Calculated results with some random noise added

* wurtzite AlN [P63mc], complex of a Ge_Al substitution and a N atom at an interstitial site: approximate HSE06 binding energy (positive if they attract) (between neutral defects) 2.99 eV
* InGaZnO4 [P2/m], interstitial O atom paired with the Si-on-Ga substitution at nearest-neighbour distance, an ordered alloy: approximate HSE06 binding energy (attraction positive) for Si_Ga(+1) + O_i(-2) → Si_Ga–O_i(-1) 1.25 eV
* rutile TiO2, first-neighbour pair formed by the Ga_Ti substitutional defect and the Nb_Ti substitutional defect: approximate HSE06 (remark: sensitive to the host's soft mode) binding energy of the complex formed via Ga_Ti(0) + Nb_Ti(+1) → Ga_Ti–Nb_Ti(+1) -0.18 eV
* alpha-GaN, B on Ga's site next to B on Ga's site: approximate HSE06 binding energy for B_Ga(0) + B_Ga(+1) → B_Ga–B_Ga(+1) 1.14 eV
* α-Al2O3, nearest-neighbour pair of the La_Al substitutional defect and Ge substituting for Al: approximate HSE06 defect-pair binding energy for Ge_Al(+1) + La_Al(+1) → Ge_Al–La_Al(+2) -0.27 eV
* zircon, ZrSiO4, V_Zr vacancy paired with a H atom at an interstitial site: approximate HSE06 (remark: v_Zr(-4) may not be converged) Fermi-level-dependent binding energy at mid-gap 3.13 eV
* zinc-blende GaAs, Te substituting for As directly beside the Zn-on-Ga substitution: approximate HSE06 reaction energy gain for Te_As(+1) + Zn_Ga(-1) → Te_As–Zn_Ga(0) 0.44 eV
* beta-Ga2O3 [C2/m], Ge occupying one Ga site immediately neighbouring Cl on the O sublattice: approximate HSE06 reaction energy gain for Cl_O(+1) + Ge_Ga(+1) + 2 e⁻ → Cl_O–Ge_Ga(0) 0.02 eV
* α-quartz SiO2 [P3221], C on O's site next to Ga on Si's site: approximate HSE06 (remark: C_O–Ga_Si can rearrange into a lower defect) neutral binding energy 2.86 eV
* 4H-SiC, nearest-neighbour pair of the Cl-on-C substitution and Ti on the Si sublattice: approximate HSE06 charge-conserving binding energy for Cl_C(+1) + Ti_Si(0) → Cl_C–Ti_Si(+1) 1.67 eV
* cubic Sc2O3, V_O defect next to F on the O sublattice: approximate HSE06 stabilization energy of the pair in F_O(0) + v_O(0) → F_O–v_O(0) 0.44 eV
* ferroelectric orthorhombic HfO2, vacancy left by a missing O atom immediately neighbouring C at a site normally held by O: approximate HSE06 binding energy (positive if they attract) (C_O(+1) + v_O(+2) → C_O–v_O(+3)) 0.65 eV